{"formula": "Ca2Sn7O16", "sg": "R-3", "case": "Ca migration by the vacancy mechanism, charge: 2, path: the easiest", "xc": "ML-r2SCAN on a learned potential's paths", "migration barrier [eV]": 1.90}
{"formula": "V5Si3Ni2Rh6", "sg": "Immm, #71", "case": "vanadium vacancy (Va_V) diffusion, path: the easiest", "xc": "ML-r2SCAN on a learned potential's paths", "migration barrier [eV]": 1.72}
{"formula": "MFM-300(Sc) (C16H8O10Sc2)", "case": "C vacancy (Vac_C) diffusion, ion charge: 2, path: the easiest", "xc": "ML-HSE06 on a learned potential's paths", "migration barrier [eV]": 1.06}
{"formula": "AgHgSI", "sg": "Pmma, #51", "case": "Ag vacancy (Vac_Ag) diffusion, ion charge: 1, path: the easiest", "xc": "ML-r2SCAN+rVV10 on a learned potential's paths", "migration barrier [eV]": 0.22}
{"formula": "CsErS2", "sg": "P6_3/mmc, #194", "case": "S vacancy (Vac_S) diffusion, ion charge: -2, path: the easiest", "xc": "ML-HSE06 on a learned potential's paths", "migration barrier [eV]": 1.30}
{"formula": "Ru2N", "sg": "Pbcn, #60", "case": "N vacancy (Vac_N) diffusion, path: the easiest", "xc": "ML-r2SCAN on a learned potential's paths", "migration barrier [eV]": 2.02}
{"formula": "ZrGa8C7", "sg": "R-3m, #166", "case": "Ga vacancy (Vac_Ga) diffusion, path: the easiest", "xc": "ML-r2SCAN on a learned potential's paths", "migration barrier [eV]": 1.19}
{"formula": "Zr3TiN", "sg": "C2/m, #12", "case": "N vacancy (Vac_N) diffusion, path: the easiest", "xc": "ML-r2SCAN on a learned potential's paths", "migration barrier [eV]": 2.40}
{"formula": "RbNb5PSe25", "sg": "Iba2, #45", "case": "P vacancy (Vac_P) diffusion, ion charge: 1, path: the easiest", "xc": "ML-HSE06 on a learned potential's paths", "migration barrier [eV]": 1.31}
{"formula": "Ba2InGaO5", "sg": "P6_3/mmc, #194", "case": "Ba_i diffusion, ion charge: 2, path: the easiest", "xc": "ML-r2SCAN on a learned potential's paths", "migration barrier [eV]": 0.54}
{"formula": "Sc8SiSb2P7", "sg": "R3, #146", "case": "Sc_i diffusion, ion charge: 3, path: the easiest", "xc": "ML-r2SCAN on a learned potential's paths", "migration barrier [eV]": 1.40}
{"formula": "Ta2Ru5GaB2", "sg": "P4/mbm, #127", "case": "Ru_i diffusion, path: the easiest", "xc": "ML-r2SCAN on a learned potential's paths", "migration barrier [eV]": 0.41}